Neural-network predictions for real and hypothetical materials (not calculations).

When the (130) surface plane of TaIrB₃ (tantalum iridium boride) (Cmcm, no. 63) is calculated with ML-r2SCAN, the work function φ is 4.68 eV.